# Surrogate-model predictions

Ir in Fm-3m, dilute Cr solute
functional: ML-DFT-r2SCAN
heat of solution from its element: -0.9 eV

hexagonal Fe (elemental iron) in P6₃/mmc, isolated In solute atom
functional: ML-DFT-r2SCAN
heat of solution from its element: 0.9 eV

Au in Fm-3m, dilute Ir solute
functional: ML-DFT-r2SCAN
heat of solution from its element: 1.3 eV

Bi in R-3m, dilute Si solute
functional: ML-r2SCAN+rVV10
heat of solution from its element: 1.2 eV